Estimates for ideal, clean interfaces

surrogate r2SCAN+rVV10 gives rhombohedral BiAlO$_{3}$ (11$\bar{2}$0)/orthorhombic Rb$_{2}$Se$_{3}$ (010) an ideal work of separation (W$_{sep}$) of 0.58 J m⁻². surrogate r2SCAN+rVV10 gives orthorhombic PdSe$_{2}$ (001)/tetragonal Ba$_{2}$CaWO$_{6}$ (110) an ideal work of separation (W$_{sep}$) of 0.69 J m⁻². surrogate r2SCAN+rVV10 predicts that tetragonal Ta$_{5}$Si$_{3}$ (101)/orthorhombic YGe (001) has an ideal work of separation (W$_{sep}$) of 2.7 J m⁻². surrogate r2SCAN+rVV10 gives tetragonal TiAl (101)/cubic YSe (100) an ideal work of separation (W$_{sep}$) of 1.62 J m⁻². surrogate r2SCAN+rVV10 gives hexagonal ThNi$_{2}$ (0001)/hexagonal Mg (0001) an ideal work of separation (W$_{sep}$) of 2.88 J m⁻². surrogate r2SCAN+rVV10 gives orthorhombic IrSi (010)/trigonal CaMg$_{2}$Sb$_{2}$ (0001) (remark: this method failed a lab check: work of separation) an ideal work of separation (W$_{sep}$) of 1.47 J m⁻². surrogate r2SCAN+rVV10 gives P4/nmm CuMnAs(100) on C2/m TaTe2(20-1) an ideal work of separation (W$_{sep}$) of 0.97 J m⁻². surrogate r2SCAN+rVV10 gives orthorhombic Co$_{2}$Si (100)/orthorhombic Pb$_{3}$O$_{4}$ (100) (remark: this method failed a lab check: work of separation) an ideal work of separation (W$_{sep}$) of 2.11 J m⁻². surrogate r2SCAN+rVV10 gives cubic YB$_{12}$ (111)/orthorhombic Ag$_{3}$Sn (100) an ideal work of separation (W$_{sep}$) of 1.95 J m⁻². surrogate r2SCAN+rVV10 gives cubic TiW (100) [bcc (100)]/tetragonal ZrSiS (001) an ideal work of separation (W$_{sep}$) of 2.27 J m⁻². surrogate r2SCAN+rVV10 gives cubic BP (110)/monoclinic BaBiO$_{3}$ (111) an ideal work of separation (W$_{sep}$) of 2 J m⁻². surrogate r2SCAN+rVV10 gives hexagonal Mo$_{2}$GaC (0001)/trigonal SnS$_{2}$ (0001) (remark: this method failed a lab check: work of separation) an ideal work of separation (W$_{sep}$) of 3.01 J m⁻². surrogate r2SCAN+rVV10 gives hexagonal Ho (10$\bar{1}$1)/cubic ZrC (100) an ideal work of separation (W$_{sep}$) of 2.63 J m⁻². surrogate r2SCAN+rVV10 gives monoclinic MoO$_{2}$ (10$\bar{1}$)/orthorhombic SrSn (010) an ideal work of separation (W$_{sep}$) of 1.46 J m⁻². surrogate r2SCAN+rVV10 gives W (100) (Im$\bar{3}$m)/trigonal GeO$_{2}$ (10$\bar{1}$1) (remark: this method failed a lab check: work of separation) an ideal work of separation (W$_{sep}$) of 3.4 J m⁻². surrogate r2SCAN+rVV10 gives orthorhombic Sc$_{2}$Se$_{3}$ (001)/cubic ZnTe (110) an ideal work of separation (W$_{sep}$) of 0.31 J m⁻². surrogate r2SCAN+rVV10 predicts that P63/mmc LaSeF(10-10) on Fd-3m ZnGa2O4(100) has an ideal work of separation (W$_{sep}$) of 1.57 J m⁻². surrogate r2SCAN+rVV10 predicts that tetragonal IrO$_{2}$ (101)/tetragonal CoPt (100) has an ideal work of separation (W$_{sep}$) of 3.25 J m⁻². surrogate r2SCAN+rVV10 gives tetragonal NbTe$_{4}$ (110)/tetragonal HfSiO$_{4}$ (101) (remark: this method failed a lab check: work of separation) an ideal work of separation (W$_{sep}$) of 0.55 J m⁻². surrogate r2SCAN+rVV10 gives hexagonal Zr (0001)/trigonal Ti$_{3}$O (0001) an ideal work of separation (W$_{sep}$) of 3.89 J m⁻². surrogate r2SCAN+rVV10 predicts that cubic HoHg (110)/tetragonal Ba$_{2}$PbO$_{4}$ (110) (remark: this method failed a lab check: work of separation) has an ideal work of separation (W$_{sep}$) of 2.75 J m⁻². surrogate r2SCAN+rVV10 predicts that cubic Cs (110)/cubic VH$_{2}$ (111) has an ideal work of separation (W$_{sep}$) of 0.63 J m⁻². surrogate r2SCAN+rVV10 gives 4H SiC (0001)A/rhombohedral B$_{6}$P (01$\bar{1}$2) an ideal work of separation (W$_{sep}$) of 3.97 J m⁻². surrogate r2SCAN+rVV10 gives cubic YB$_{6}$ (111)/hexagonal AgCoO$_{2}$ (0001) (remark: this method failed a lab check: work of separation) an ideal work of separation (W$_{sep}$) of 1.96 J m⁻². surrogate r2SCAN+rVV10 predicts that Pnma Ni3B(010) on C2/m Ta2Te3(20-1) has an ideal work of separation (W$_{sep}$) of 1.89 J m⁻². surrogate r2SCAN+rVV10 predicts that Cmcm YGe(111) on Cmcm NiB(010) has an ideal work of separation (W$_{sep}$) of 2.45 J m⁻². surrogate r2SCAN+rVV10 gives hexagonal Be (0001)/tetragonal Ta$_{5}$Si$_{3}$ (101) an ideal work of separation (W$_{sep}$) of 3.39 J m⁻². surrogate r2SCAN+rVV10 gives hexagonal Hf (0001)/cubic YMg (100) an ideal work of separation (W$_{sep}$) of 2.61 J m⁻². surrogate r2SCAN+rVV10 gives hexagonal Y$_{5}$Si$_{3}$ (10$\bar{1}$0)/orthorhombic HfSi (110) an ideal work of separation (W$_{sep}$) of 2.37 J m⁻². surrogate r2SCAN+rVV10 gives rhombohedral CrGeTe$_{3}$ (0001)/trigonal La$_{2}$O$_{2}$S (0001) an ideal work of separation (W$_{sep}$) of 0.46 J m⁻². surrogate r2SCAN+rVV10 gives Pm-3m SrMg(110) on Immm K2PtS2(011) (remark: this method failed a lab check: work of separation) an ideal work of separation (W$_{sep}$) of 0.77 J m⁻². surrogate r2SCAN+rVV10 gives rhombohedral SrCN$_{2}$ (01$\bar{1}$2)/tetragonal ZnGeAs$_{2}$ (110) an ideal work of separation (W$_{sep}$) of 0.83 J m⁻².